Surrogate-model predictions

Compound  Method  Remark  Work of separation [J/m²]
P63/mmc Er(0001) on C2/m Ni3Sn4(100)  surrogate r2SCAN+rVV10  -  3.35
LaAlO$_3$(11$\bar{2}$0) (R$\bar{3}$c) with a ScRh$_3$(110) (Pm$\bar{3}$m) overlayer  surrogate r2SCAN+rVV10  this method failed a lab check: work of separation  1.87
La(001) on V2C(111) (ζ-Fe2N structure)  surrogate r2SCAN+rVV10  this method has passed no lab check, and failed one on pairs that react  2.86
NbP(101) (I4$_1$md) with a LaB$_6$(111) (Pm$\bar{3}$m) overlayer  surrogate r2SCAN+rVV10  -  1.82
Ag$_2$BaS$_2$(0001) (P$\bar{3}$m1) with an AgCuS(001) (Cmcm) overlayer  surrogate r2SCAN+rVV10  -  0.87
Mg(10$\bar{1}$0) (P6$_3$/mmc) with a Cr$_5$B$_3$(112) (I4/mcm) overlayer  surrogate r2SCAN+rVV10  -  2.88
Mg$_4$Nb$_2$O$_9$(0001) (P$\bar{3}$c1) with a PbCl$_2$(001) (Pnma) overlayer  surrogate r2SCAN+rVV10  -  0.71
InSb(110) (F$\bar{4}$3m) with a RuO$_2$(100) (P4$_2$/mnm) overlayer  surrogate r2SCAN+rVV10  this method failed a lab check: work of separation  1.43
Cd$_2$GeAs$_4$(001) (Pnma) with a Cu$_3$Au(100) (Pm$\bar{3}$m) overlayer  surrogate r2SCAN+rVV10  this method failed a lab check: work of separation  1.8
Mo$_5$Ge$_3$(110) (I4/mcm) with a SmRh(111) (Pm$\bar{3}$m) overlayer  surrogate r2SCAN+rVV10  -  3.61
Yb(111) (Fm$\bar{3}$m) with a Ru$_7$B$_3$(0001) (P6$_3$mc) overlayer  surrogate r2SCAN+rVV10  -  3.71
Fm-3m Al(100) on Pnma GeS(100)  surrogate r2SCAN+rVV10  this method failed a lab check: work of separation  0.57
NiTiO$_3$(10$\bar{1}$1) (R$\bar{3}$) with a BeS(100) (F$\bar{4}$3m) overlayer  surrogate r2SCAN+rVV10  -  1.68
Na$_3$OCl(100) (Pm$\bar{3}$m) with a LaCuO$_2$(01$\bar{1}$2) (R$\bar{3}$m) overlayer  surrogate r2SCAN+rVV10  -  0.83
CaCrO$_4$(100) (I4$_1$/amd) with a MgPd(110) (Pm$\bar{3}$m) overlayer  surrogate r2SCAN+rVV10  this method failed a lab check: work of separation  1.18
interface between La(111) and KMgF$_3$(110)  surrogate r2SCAN+rVV10  this method failed a lab check: a work of adhesion's change between two substrates  0.73